{"formula": "CaZnS2O8", "sg": "P-3m1", "xc": "ML-DFT (r2SCAN)", "bulk modulus B0 [GPa]": 85}
{"formula": "W7In8Se15S7", "sg": "Pn-3", "xc": "ML-DFT (r2SCAN)", "predicted energy gap [eV]": 0.81}
{"formula": "RhLaSb", "sg": "P63/mmc", "xc": "ML-DFT (r2SCAN)", "remark": "without LO-TO splitting", "highest optical phonon frequency at Γ [cm-1]": 190}
{"formula": "Zr4SiN3(111) slab", "sg": "Fd-3m", "xc": "ML-DFT (r2SCAN)", "surface energy σ [J/m2]": 1.70}
{"formula": "1L ZrNCl in contact with NiSi2(111)", "xc": "ML-r2SCAN+rVV10 with HSE06 band edges", "remark": "this method failed a lab check", "n-SBH [eV]": 0.25}
{"formula": "Sc6Cu2Si2Hg6Rh7", "sg": "R3m", "xc": "ML-DFT (r2SCAN)", "plasma energy [eV]": 3.32}
{"formula": "InxAl1−xAs (x = 0.3125)/InP heterostructure, (001) orientation, at the in-plane lattice constant of InAs0.6875P0.3125", "xc": "ML-HSE06 + SOC", "remark": "this method failed a lab check", "valence band step from InP to In0.3125Al0.6875As [eV]": 0.16}
{"formula": "Ti-Y-O glass (cation ratio Ti:Y = 59:41)", "xc": "ML-r2SCAN+rVV10", "remark": "a learned potential made the glass", "gravimetric density [g cm⁻³]": 4.54}